At the ML-r2SCANh, of the electrons alone, at long wavelengths level, H8C5SO2 (P21) shows a birefringence of 0.131.
According to ML-r2SCAN+rVV10 and HSE06, C10 Cu8 Mn1 N6 O4 S2 (P-1) has a birefringence of 0.341.
At the ML-DFT-HSE06 level, WH4C4O4 (C2/c) shows a birefringence of 0.157.
According to ML-HSE06, of the electrons alone, at long wavelengths, Fe1 Ho2 Mn1 O6 (P21/c) has a birefringence of 0.079.
According to ML-DFT-r2SCAN, Hf1 O6 Pt2 (P-31m) has a birefringence of 0.315.
At the ML-r2SCAN, of the electrons alone, at long wavelengths level, Ag1 Au1 Ca2 Cu2 S8 Si2 (I-4c2) shows a birefringence of 0.156.
According to ML-r2SCANh, of the electrons alone, at long wavelengths, Ba1 Cr2 O6 (C2/m) has a birefringence of 0.315.
According to ML-DFT-r2SCAN, Au10 Ca2 O20 Ra3 (I41/a) has a birefringence of 0.288.